Surrogate-model predictions

diamond-cubic germanium [Fd-3m, cubic], complex of a substitutional arsenic atom and an interstitial potassium atom by ML-DFT-HSE06 (remark: shallow levels aren't counted) -> transition level ε(+2/0) measured from the VBM 0.56 eV
zinc blende aluminum arsenide, migration of the B_Al–Vac_Al pair, 3- charge state by estimated DFT-r2SCAN -> migration barrier 2.15 eV
WS2 [P63/mmc], Ge migration by the interstitial mechanism, bulk 2H, charge +2 by ML-estimated DFT-r2SCAN -> migration barrier 1.43 eV
cubic Sc2O3 [Ia-3], In on Sc's site next to N on O's site by ML-DFT-HSE06 -> association energy (> 0 is attractive) for (In_Sc-N_O)⁺² formed from In_Sc⁰ + N_O⁺² 0.2 eV
cuprite cuprous oxide, interstitial silver diffusion, 2+ charge state by ML-DFT-r2SCAN -> migration barrier 0.44 eV
GaSb [F-43m], Be migration by the interstitial mechanism, zinc-blende, charge +2 by surrogate DFT-HSE06 -> migration barrier 0.42 eV
2H-MoS2 [P63/mmc], As on Mo's site next to Y on Mo's site by estimated DFT-HSE06 (remark: shallow levels aren't counted) -> transition level ε(−1/−2) measured from the VBM 0.78 eV
baddeleyite (zirconia), complex of iron at the zirconium position and an interstitial hydrogen atom by ML-DFT-HSE06 (remark: shallow levels aren't counted) -> transition level ε(−1/−3) measured from the VBM 4.61 eV